Formula, Space group, Theory, Remark, Result
film of Zn₃Tl on a-SiO₂, -, ML-r²SCAN, a learned potential made the glass; this method failed a lab check, "Φm,eff 3.94 eV"
interface between a-Zn₀.₇Zr₀.₃S₁.₃ and 4H-SiC, -, ML-r2SCAN with hybrid band edges, a learned potential made the glass; this method failed a lab check, conduction-band edge of Zn₀.₇Zr₀.₃S₁.₃ above that of 4H-SiC 0.26 eV
Al₀.₆₂La₀.₂₈Si₀.₁O₀.₉₄₃N₀.₄₀₄ glass, -, ML-r2SCAN+rVV10, a learned potential made the glass, formation energy E_f -2.74 eV atom⁻¹
Na₂US₃, C2/m, ML-r²SCAN, -, estimated band-gap energy 0.53 eV
Th₉In₈Si₃Ge₄, I4/mmm, ML-r²SCAN, -, ΔEf -0.64 eV atom⁻¹
AgZn2, P-1, ML-r2SCAN+rVV10, -, ΔEf -0.03 eV atom⁻¹
monolayer WSSe (S side down)/Ru(101̄1), -, ML-r2SCAN+rVV10 with HSE06 band edges, this method failed a lab check, Ec − EF at the interface 0.74 eV
LaErO₃, P3m1, ML-r²SCAN, -, electronic contribution to the dielectric constant 4.20